Estimated by a model fitted to DFT

surrogate r²SCAN+rVV10 gives a hexagonal technetium (10-11)/cubic FeCo (110) junction an ideal work of separation (W_sep) of 5.07 J/m^2.
surrogate r²SCAN+rVV10 gives a tetragonal FeNi (100)/orthorhombic gadolinium aluminate (100) junction (remark: this method failed a lab check: work of separation) an ideal work of separation (W_sep) of 1.99 J/m^2.
surrogate r²SCAN+rVV10 gives a cubic yttrium sesquicarbide (110)/monoclinic lead sesquioxide (10-1) junction (remark: this method failed a lab check: work of separation) an ideal work of separation (W_sep) of 4.53 J/m^2.
surrogate r²SCAN+rVV10 predicts that a cubic zirconium nitride (100)/tetragonal cobalt distannide (100) junction has an ideal work of separation (W_sep) of 1.55 J/m^2.
surrogate r²SCAN+rVV10 gives a cubic PaAs (100)/cubic HoRh (111) junction an ideal work of separation (W_sep) of 3.01 J/m^2.
surrogate r²SCAN+rVV10 predicts that a cubic strontium sulfide (100)/tetragonal magnesium fluoride (100) junction has an ideal work of separation (W_sep) of 0.42 J/m^2.
surrogate r²SCAN+rVV10 predicts that magnesium (0001) on a dimolybdenum nitride (001) substrate (remark: this method has passed no lab check, and failed one on pairs that react) has a separation work of 2.43 J/m^2.
surrogate r²SCAN+rVV10 predicts that a hexagonal trititanium aluminide (10-10)/rhombohedral zinc hexafluorostannate (11-20) junction (remark: this method failed a lab check: work of separation) has an ideal work of separation (W_sep) of 3.86 J/m^2.
surrogate r²SCAN+rVV10 gives R-3 ZnSnF6(01-12) on P21/c Sr2B2O5(101) an ideal work of separation (W_sep) of 0.58 J/m^2.
surrogate r²SCAN+rVV10 gives a hexagonal Pt2Ge (10-10)/orthorhombic palladium monogermanide (111) junction an ideal work of separation (W_sep) of 2.81 J/m^2.
surrogate r²SCAN+rVV10 gives F-43m GaAs(110) on Fm-3m Mg2Sn(110) an ideal work of separation (W_sep) of 0.77 J/m^2.
surrogate r²SCAN+rVV10 gives a cubic cuprous oxide (110)/monoclinic scandium tantalate (110) junction an ideal work of separation (W_sep) of 1.24 J/m^2.
surrogate r²SCAN+rVV10 predicts that P21/c MoO2(100) on Pm-3m TiRu(111) has an ideal work of separation (W_sep) of 3.06 J/m^2.
surrogate r²SCAN+rVV10 gives an orthorhombic hafnium digermanide (010)/orthorhombic BiCuS2 (100) junction (remark: this method failed a lab check: work of separation) an ideal work of separation (W_sep) of 1.88 J/m^2.
surrogate r²SCAN+rVV10 predicts that a hexagonal trititanium aluminide (10-10)/tetragonal Cu2HgSiTe4 (110) junction (remark: this method failed a lab check: work of separation) has an ideal work of separation (W_sep) of 2.92 J/m^2.
surrogate r²SCAN+rVV10 gives P42/mnm MoO2(100) on Fm-3m Li2Se(111) (remark: this method failed a lab check: work of separation) an ideal work of separation (W_sep) of 0.51 J/m^2.